Properties predicted by machine learning for known or invented materials (not first-principles results).

Er(SO3)F (P21/c, No. 14) was studied in ML-r2SCAN, where its volumetric mass density equals 5.90 g/cm3. Pd7RhSi2 (I4/mmm, No. 139) was studied in ML-r2SCAN, where its product of resistivity and mean free path equals 14.8 ×10⁻¹⁶ Ω m². Within ML-r2SCAN+U and HSE06, pyrochlore Dy2Mn2O7 is found to have a total IR intensity of 12077 km/mol. Al3Ag (C2/m, No. 12) was studied in ML-r2SCAN, where its product of resistivity and mean free path equals 8.0 ×10⁻¹⁶ Ω m².